## VGe<sub>2</sub>/CdZnTe<sub>2</sub>(001) stack
ML-r2SCAN with HSE06 band edges results
remark: this method failed a lab check
Φ<sub>Bn</sub>: 0.7 eV

## Pt<sub>2</sub>Sn<sub>3</sub>/Si(111) stack
ML-r2SCAN with HSE06 band edges results
remark: this method failed a lab check
Φ<sub>Bn</sub>: 0.7 eV

## Zr<sub>2</sub>Cu/AlN(0001) stack
ML-r2SCAN with HSE06 band edges results
remark: this method failed a lab check
Φ<sub>Bn</sub>: 2.9 eV

## LaNi<sub>3</sub>/Si(110) stack, with interfacial H
ML-r2SCAN with HSE06 band edges results
remark: this method failed a lab check
Φ<sub>Bn</sub>: 0.5 eV

## MoIr/GaAs(100) stack
ML-r2SCAN with HSE06 band edges results
remark: this method failed a lab check
Φ<sub>Bn</sub>: 0.6 eV

## Nb<sub>6</sub>C<sub>5</sub>/GaN(10-10) stack
ML-r2SCAN with HSE06 band edges results
remark: this method failed a lab check
Φ<sub>Bn</sub>: 0.7 eV

## NbPd<sub>3</sub>/Ga<sub>2</sub>AsP(001) stack
ML-r2SCAN with HSE06 band edges results
remark: this method failed a lab check
Φ<sub>Bn</sub>: 1.0 eV

## Ta<sub>3</sub>B<sub>4</sub>/α-Ga<sub>2</sub>O<sub>3</sub>(0001) stack
ML-r2SCAN with HSE06 band edges results
remark: this method failed a lab check
Φ<sub>Bn</sub>: 0.4 eV

## Ti<sub>5</sub>Ge<sub>3</sub>/β-Ga<sub>2</sub>O<sub>3</sub>(010) stack
ML-r2SCAN with HSE06 band edges results
remark: this method failed a lab check
Φ<sub>Bn</sub>: 0.2 eV

## TiIr/GaN(10-10) stack
ML-r2SCAN with HSE06 band edges results
remark: this method failed a lab check
Φ<sub>Bn</sub>: 0.7 eV

## RhTe/ZnO(000-1) stack
ML-r2SCAN with HSE06 band edges results
remark: this method failed a lab check
Φ<sub>Bn</sub>: 1.4 eV

## CoAl on Si(001), with segregated Ga
ML-r2SCAN with HSE06 band edges results
remark: this method failed a lab check
Φ<sub>Bn</sub>: 0.6 eV

## MoRh<sub>3</sub>/c-BN(110) stack
ML-r2SCAN with HSE06 band edges results
remark: this method failed a lab check
Φ<sub>Bn</sub>: 3.1 eV

## YRh/AlGaSb<sub>2</sub>(001) stack
ML-r2SCAN with HSE06 band edges results
remark: this method failed a lab check
Φ<sub>Bn</sub>: 0.2 eV

## ScNiSi/Ge(110) stack
ML-r2SCAN with HSE06 band edges results
remark: this method failed a lab check
Φ<sub>Bn</sub>: 0.4 eV

## Nb<sub>2</sub>Se<sub>3</sub>/AlN(0001) stack
ML-r2SCAN with HSE06 band edges results
remark: this method failed a lab check
Φ<sub>Bn</sub>: 1.8 eV

## TaPd<sub>3</sub>/In<sub>2</sub>AsP(001) stack
ML-r2SCAN with HSE06 band edges results
remark: this method failed a lab check
Φ<sub>Bn</sub>: 0.0 eV

## Ti<sub>3</sub>Pt<sub>5</sub>/AlGaN<sub>2</sub>(0001) stack
ML-r2SCAN with HSE06 band edges results
remark: this method failed a lab check
Φ<sub>Bn</sub>: 1.5 eV

## TiH<sub>2</sub>/AlN(0001) stack
ML-r2SCAN with HSE06 band edges results
remark: this method failed a lab check
Φ<sub>Bn</sub>: 2.0 eV

## TiZn<sub>3</sub>/c-BN(110) stack
ML-r2SCAN with HSE06 band edges results
remark: this method failed a lab check
Φ<sub>Bn</sub>: 3.0 eV

## VCoSi/GaSb(110) stack
ML-r2SCAN with HSE06 band edges results
remark: this method failed a lab check
Φ<sub>Bn</sub>: 0.3 eV

## Ag<sub>3</sub>Sn/Si(100) stack, with interfacial In
ML-r2SCAN with HSE06 band edges results
remark: this method failed a lab check
Φ<sub>Bn</sub>: 0.6 eV

## Co<sub>2</sub>P/Si(110) stack, with interfacial S
ML-r2SCAN with HSE06 band edges results
remark: this method failed a lab check
Φ<sub>Bn</sub>: 0.3 eV

## ZrW2 on InGaP2(001)
ML-r2SCAN with HSE06 band edges results
remark: this method failed a lab check
Φ<sub>Bn</sub>: 0.7 eV